Fm-3m Cs2ZrCl6(111) on C2/c PrNbO4(110), fit 2 / ML-r²SCAN+rVV10 with HSE06 band edges (remark: 4f levels left out) / valence-band offset (Cs2ZrCl6 minus PrNbO4): -1.76 eV
Fm-3m CrN(100) on F-43m ZnS(110) / ML-r²SCAN+rVV10 with HSE06 band edges / valence-band offset (CrN minus ZnS): 1.16 eV
monoclinic Ta2O5(110)/tetragonal Ba3SiO5(112) heterostructure / ML-r²SCAN+rVV10 with HSE06 band edges / valence-band offset (Ta2O5 minus Ba3SiO5): -1.73 eV
Pnnm RuSb2(110) on P63mc BeO(0001)B, fit 2 / ML-r²SCAN+rVV10 with HSE06 band edges / valence-band offset (RuSb2 minus BeO): 3.40 eV
δ-ZnCl2(110)/hexagonal MoSe2(0001) heterostructure / ML-r²SCAN+rVV10 with HSE06 band edges / valence-band offset (ZnCl2 minus MoSe2): -3.18 eV
orthorhombic ScAlN2(100) [wurtzite (11-20)]/SiO2(101) (P41212) heterostructure / ML-r²SCAN+rVV10 with HSE06 band edges / valence-band offset (ScAlN2 minus SiO2): 2.97 eV
monoclinic In2Ge2O7(010)/cubic RuS2(100) heterostructure / ML-r²SCAN+rVV10 with HSE06 band edges / valence-band offset (In2Ge2O7 minus RuS2): -1.87 eV
tetragonal SnO2(100)/monoclinic BiVO4(010) heterostructure / ML-r²SCAN+rVV10 with HSE06 band edges / valence-band offset (SnO2 minus BiVO4): -0.83 eV
Fdd2 Au2O3(100) on C2/c BiVO4(010), fit 2 / ML-r²SCAN+rVV10 with HSE06 band edges / valence-band offset (Au2O3 minus BiVO4): 0.15 eV
CsCl-type TlCl(110)/orthorhombic TlF(100) heterostructure / ML-r²SCAN+rVV10 with HSE06 band edges / valence-band offset (TlCl minus TlF): 0.49 eV
I4/mmm SnF4(001) on C2/c Li3TaO4(001) / ML-r²SCAN+rVV10 with HSE06 band edges / valence-band offset (SnF4 minus Li3TaO4): -3.97 eV
cubic ScPdSb(110)/orthorhombic OsAs2(010) heterostructure / ML-r²SCAN+rVV10 with HSE06 band edges / valence-band offset (ScPdSb minus OsAs2): 1.14 eV
triclinic HfZrO4(001) [baddeleyite (001)]/cubic SiGe(110) heterostructure / ML-r²SCAN+rVV10 with HSE06 band edges / valence-band offset (HfZrO4 minus SiGe): -4.07 eV
C2/m Al2O3(100) on I-42d CuGaS2(110) / ML-r²SCAN+rVV10 with HSE06 band edges / valence-band offset (Al2O3 minus CuGaS2): -2.29 eV
F-43m HoAuSn(110) on P42/mnm SnO2(100) / ML-r²SCAN+rVV10 with HSE06 band edges (remark: 4f levels left out) / valence-band offset (HoAuSn minus SnO2): 3.57 eV
tetragonal Cu2ZnGeS4(001)/monoclinic Nb2O5(100) heterostructure / ML-r²SCAN+rVV10 with HSE06 band edges / valence-band offset (Cu2ZnGeS4 minus Nb2O5): 3.36 eV